Calculated results with some random noise added

1. ZnTe (zinc telluride) in F-43m, pair made of a nitrogen-for-tellurium substitution and a missing zinc atom (N_{Te}–v_{Zn}): approximate HSE06 (remark: N_Te–v_Zn can rearrange into a lower defect) (0/-1) acceptor level above the valence band -0.24 eV
2. ordered Hf0.5Zr0.5O2 in Pc, pair made of an yttrium-for-zirconium substitution and a missing oxygen atom (Y_{Zr}–v_{O}), chemically ordered alloy: approximate HSE06 (0/-1) acceptor level below the conduction band 1.3 eV